Values estimated by a neural network for possibly hypothetical materials

compound	space group	system	theory	remark	result
La₂SnO₅ (100) surface	Pna2₁, no. 33	-	ML-r2SCAN meta-GGA	-	E_surf 0.93 J m-2
InₓGa₁₋ₓSb (x = 0.5)/InAs₁₋ₓSbₓ (x = 0.125) heterostructure grown on In₀.₄₃₇₅Ga₀.₅₆₂₅As(001)	-	-	ML-HSE06 with spin–orbit coupling	this method failed a lab check	CBM of InAs₀.₈₇₅Sb₀.₁₂₅ relative to In₀.₅Ga₀.₅Sb -0.72 eV
iridium	Fm3̄m, no. 225	dilute Sn dopant	ML-r2SCAN meta-GGA	-	impurity solution energy relative to its pure element 0.57 eV
Fm-3m SrS(100) on F-43m GaN(110)	-	-	ML-r2SCAN+rVV10 with HSE06 band edges	-	VBM of SrS relative to GaN 0.13 eV
Ca2Cu4AsP3	P-4m2	(001) surface	an ML model of the study of adsorption in HSE06+D4 (starting from r2SCAN's structures)	-	O* adsorption energy ΔE_ads (hybrid DFT, HSE06+D4) -0.23 eV
LaAlO3/LaInO3 on KTa0.25Nb0.75O3(001)	-	-	an ML model of a dielectric-dependent hybrid with spin–orbit coupling	this method failed a lab check	VBM of LaAlO₃ relative to LaInO₃ -0.06 eV
Ca₄SiN₄	P2₁/c, no. 14	tin substitutional on silicon (Sn(Si))	ML-DD-RSH-CAM	further charges may be stable	charge-state transition level (0/+) referenced to the VBM 0.74 eV
TiV6Ge	Pm-3	(201) surface	ML-r2SCAN meta-GGA	-	hydrogen adsorption energy calculated with the r²SCAN functional -1.21 eV
Cd₂SeTe (001) with a La₃Se₄ overlayer	-	-	ML-r2SCAN meta-GGA	-	interfacial energy 0.04 J m-2
silicon (001) with a La₂Sn₅ overlayer, with interfacial Te	-	-	ML-r2SCAN with HSE06 band edges	this method failed a lab check	n-type Schottky barrier 0.33 eV
Ba₆Ac₄Y₅Ru₅O₃₀	Pbcm, no. 57	-	ML-HSE06 hybrid DFT	-	estimated band-gap energy 1.22 eV
V₅FeZn₄	P4/mmm, no. 123	-	ML-r2SCAN meta-GGA	-	unscreened plasma frequency 2.96 eV
Pt₂AgB (001) surface	Cmcm, no. 63	-	ML-r2SCAN meta-GGA	-	vacuum work function 4.82 eV
crystalline TiZrN2 on amorphous HfSiO4 with 4.5 O/nm² between them	-	-	ML-r2SCAN meta-GGA	a learned potential made the glass; this method failed a lab check	effective work function (EWF) 4.91 eV
Sr₁₂Ta₅CrRuRh₅	Cmmm, no. 65	-	ML-r2SCAN meta-GGA	-	unscreened plasma frequency 1.87 eV
melt-quenched amorphous Y₀.₅₉Si₀.₂₆Mg₀.₁₅O₁.₀₉₃N₀.₃₀₈	-	-	an ML model of a learned potential	-	density 4.40 g cm⁻³